Estimates from a network trained on simulations for real and hypothetical materials.

crystal, symmetry, system, functional, remark, result
Tb4Zn33Cu11Ni3Rh, P321, -, ML-r²SCAN, -, rigidity modulus 41.7 GPa
Nb2Mo4Au3O15, Fm-3m, -, ML-r2SCAN+rVV10, -, E_f -1.91 eV atom⁻¹
interface between ScAl3 and ZnTe(001), -, -, ML-r2SCAN with HSE06 band edges, this method failed a lab check, ΦBn 0.96 eV
dysprosium cesium telluride DyCsTe4, "I41/amd, no. 141", (112) facet, ML-r²SCAN, 4f levels left out, E_vac − E_VBM 4.09 eV
rhombohedral Ga2O3(01-12)/monoclinic La2Si2O7(011), -, -, ML-r2SCAN+rVV10, this method failed a lab check, work of separation W_sep 1.22 J/m^2
barium indium nitride Ba3In2N4, "Pnna, no. 52", "v_N×, N-rich", ML-r²SCAN, -, formation energy 0.89 eV
Al6Ge3N2, "R-3m, no. 166", -, ML-r²SCAN, -, ωp 3.09 eV
intermetallic Sr2RhPtIn4, "Amm2, no. 38", -, ML-r²SCAN, -, bulk elastic modulus 57 GPa
aluminum antimonide AlSb, "P63mc, no. 186", Ti_Al, ML-DD-RSH-CAM, further charges may be stable, (0/1-) charge transition level above the VBM 0.90 eV
trigonal CaCd2As2(0001)/rhombohedral IrF3(10-14) interface, -, -, ML-r2SCAN+rVV10 with HSE06 band edges, -, VBO (CaCd2As2 relative to IrF3) 0.56 eV
a-Se74Si11Sb8Te7, -, -, ML-r2SCAN+D3, a learned potential made the glass, formation energy E_f -0.11 eV atom⁻¹
samarium aluminum chloride SmAlCl3, "P-3, no. 147", -, ML-r²SCAN, -, electronic contribution to the dielectric constant from r2SCAN 5.08